Estimated by a model fitted to DFT

A N–Sn defect pair (N<sub>O</sub>–Sn<sub>Hf</sub>) in m-hafnium dioxide was studied in ML-predicted HSE06 hybrid DFT (remark: shallow levels aren't counted), where its transition level above valence band (-1/-3) equals 4.99 eV.

A C–Ni defect pair (C<sub>Ti</sub>–Ni<sub>i</sub>) in rutile titanium(IV) oxide was studied in ML-HSE06 hybrid DFT, where its binding energy (positive if they attract) (C_Ti(-1) + Ni_i(0) → C_Ti–Ni_i(-1)) equals 1.23 eV.

Within surrogate HSE06 hybrid DFT, Te on the O site neighboring interstitial vanadium in rutile tin(IV) oxide in P4<sub>2</sub>/mnm is found to have a binding energy (positive if they attract) (between neutral defects) of 0.5 eV.

A P–Al defect pair (P<sub>Al</sub>–Al<sub>i</sub>) in w-aluminium nitride was studied in ML-HSE06 hybrid DFT, where its binding energy (positive if they attract) (between neutral defects) equals 4.41 eV.